Rough figures, taken from calculations and perturbed at random

approximate HSE06 run on HfO2 (Pca21), Sc on the Hf sublattice in the first coordination shell of the Ti-on-Hf substitution finished: fixed-charge binding energy (q = -3) = -0.47 eV